Machine-learning estimates, not calculations

Formula; Theory; Remark; Ideal work of separation [J/m²]
P63/mcm Nb5N6(0001) on Fd-3m YNi2(111); estimated r2SCAN+rVV10; -; 4.53
BaMoO3(111) (Pm-3m)/Pt(110) (Fm-3m) stack; estimated r2SCAN+rVV10; -; 4.16
P42/mnm IrO2(100) on P42/mnm CrO2(101); estimated r2SCAN+rVV10; -; 3.58
I-42d SiO2(001) on C2/c LiTa3O8(010); estimated r2SCAN+rVV10; -; 2.01
P4/nmm TaMoN(001) on P4/mmm NbRu(111); estimated r2SCAN+rVV10; -; 2.79
AlP(100) (F-43m)/BiOBr(001) (P4/nmm) stack; estimated r2SCAN+rVV10; -; 0.48
TiH2(112) (I4/mmm)/Nb(100) (Im-3m) stack; estimated r2SCAN+rVV10; -; 2.79
GdVO4(100) (I4_1/amd)/GaS(0001) (P6_3/mmc) stack; estimated r2SCAN+rVV10; -; 0.33
LaMg3(110) (Fm-3m)/LiBr(110) (Fm-3m) stack; estimated r2SCAN+rVV10; this method failed a lab check: work of separation; 0.48
P6/mmm MgB2(0001) on I4/mcm Hf2Ge(112); estimated r2SCAN+rVV10; -; 5.03
IrSi(011) (Pnma)/Ag3PSe4(010) (Pmn2_1) stack; estimated r2SCAN+rVV10; this method failed a lab check: work of separation; 1.15
RuB2(110) (Pmmn)/P(010) (Cmce) stack; estimated r2SCAN+rVV10; this method failed a lab check: work of separation; 1.29